Surrogate-model predictions

According to ML-predicted r²SCAN+rVV10, Zr2Si(001) (I4/mcm) on Mo3Al2C(100) (P4132) has a work of separation of 4.78 J/m². According to ML-predicted r²SCAN+rVV10, LaMg(110) (Pm-3m) on Mo2B(001) (I4/mcm) has a work of separation of 2.92 J/m². According to ML-predicted r²SCAN+rVV10, Ca(001) in contact with MoC(10−10) (remark: this method has passed no lab check, and failed one on pairs that react) has a work of separation of 2.77 J/m². At the ML-predicted r²SCAN+rVV10 level, WN(10-10) (P-6m2) on ZnSnSb2(100) (I-42d) (remark: this method failed a lab check: work of separation) shows a work of separation of 0.44 J/m². According to ML-predicted r²SCAN+rVV10, Pt(111) in contact with LiCl(001) (remark: this method failed a lab check: a work of adhesion's change between two substrates) has a work of separation of 0.57 J/m². According to ML-predicted r²SCAN+rVV10, Ac(110) (Fm-3m) on MoSi2(110) (I4/mmm) has a work of separation of 2.25 J/m². At the ML-predicted r²SCAN+rVV10 level, P-6m2 MoP(10-11) on R-3m PdCoO2(01-12) shows a work of separation of 2.53 J/m². At the ML-predicted r²SCAN+rVV10 level, P-62m TaN(10-10) on Pm-3m ThRh3(111) shows a work of separation of 4.81 J/m². At the ML-predicted r²SCAN+rVV10 level, Zr(0001) (P63/mmc) on Hf2Si(211) (I4/mcm) shows a work of separation of 3.76 J/m². According to ML-predicted r²SCAN+rVV10, NbP(001) (I41md) on NiTe2(0001) (P-3m1) has a work of separation of 2.73 J/m². At the ML-predicted r²SCAN+rVV10 level, FePt(100) (P4/mmm) on NiSb(10-11) (P63/mmc) shows a work of separation of 3.67 J/m². According to ML-predicted r²SCAN+rVV10, NiGe(011) (Pnma) on Sr4P2O(110) (I4/mmm) (remark: this method failed a lab check: work of separation) has a work of separation of 1.05 J/m². At the ML-predicted r²SCAN+rVV10 level, Mg(0001) (P63/mmc) on Pd(110) (Fm-3m) shows a work of separation of 3.85 J/m². At the ML-predicted r²SCAN+rVV10 level, Fm-3m AcH2(110) on F-43m AlSb(110) (remark: this method failed a lab check: work of separation) shows a work of separation of 1.53 J/m². According to ML-predicted r²SCAN+rVV10, Y2C(10-14) (R-3m) on La3TaO7(001) (Cmcm) (remark: this method failed a lab check: work of separation) has a work of separation of 2.13 J/m². At the ML-predicted r²SCAN+rVV10 level, MoO2(10-1) (P21/c) on CuAlO2(11-20) (P63/mmc) (remark: this method failed a lab check: work of separation) shows a work of separation of 1.56 J/m².